compound  symmetry  method  direct-transition absorption onset at α = 1 × 10⁴ cm⁻¹ [eV]
Sn2V2O7  P-1, no. 2  ML-r2SCAN shifted to the HSE06 gap  2.47